A fitted model's guesses.

ML-r2SCAN+rVV10 gives Na3As [P63/mmc] a G of 16.1 GPa.